Estimated by a model fitted to DFT

Br replacing an O atom next to In in place of one Hf atom in polar orthorhombic HfO2 was studied in estimated HSE06 (remark: shallow levels aren't counted), where its transition level above valence band (+4/+2) equals 0.42 eV.

Within ML-estimated HSE06, the first-neighbour pair formed by Ca occupying one C site and Sc substituting for Si in 4H-SiC is found to have a Fermi-level-dependent binding energy at mid-gap of 1.06 eV.